Machine-learning estimates, not calculations

C15 MgCu2(100)/triclinic HZO(101) [baddeleyite (-101)] interface | ML-estimated r²SCAN+rVV10 (remark: this method failed a lab check: work of separation) | work of separation per unit area 1.47 J m⁻²
hexagonal tungsten disulfide (0001)/rhombohedral magnesium cyanamide (01-12) interface | ML-estimated r²SCAN+rVV10 | work of separation per unit area 0.33 J m⁻²
C2/m NbSb2(10-1) on Fm-3m Rh(100) | ML-estimated r²SCAN+rVV10 | work of separation per unit area 2.99 J m⁻²
cubic titanium nitride (100)/tetragonal krypton difluoride (112) interface | ML-estimated r²SCAN+rVV10 (remark: this method failed a lab check: work of separation) | work of separation per unit area 3.65 J m⁻²
cubic lead telluride (110)/half-Heusler YNiSb(100) interface | ML-estimated r²SCAN+rVV10 | work of separation per unit area 1.18 J m⁻²
Fm-3m NaI(110) on P213 FeSi(100) | ML-estimated r²SCAN+rVV10 | work of separation per unit area 0.75 J m⁻²
cubic niobium-germanium(100)/orthorhombic zirconium monosilicide (010) interface | ML-estimated r²SCAN+rVV10 | work of separation per unit area 3.93 J m⁻²
I4/mmm Gd2BiO2(101) on I4/m Ga2Te5(100) | ML-estimated r²SCAN+rVV10 (remark: this method failed a lab check: work of separation) | work of separation per unit area 0.63 J m⁻²